ScAgTe2WC7 (space group P2), (0 0 1) face by ML-r2SCAN+rVV10 -> work function 4.37 eV
a-Ge-Te-Se-Sb (34 at.% Te, 14 at.% Se and 9 at.% Sb, balance Ge) by ML-r2SCAN+rVV10 (remark: a learned potential made the glass) -> density 5.39 g/cm³
S39HfN40 (space group Cm), (1 3 1) face by ML-r2SCAN meta-GGA -> ionization potential 5.62 eV
C10H13O11Nd (space group P-1) by ML-r2SCAN+rVV10 -> hole mass 8.9 m_e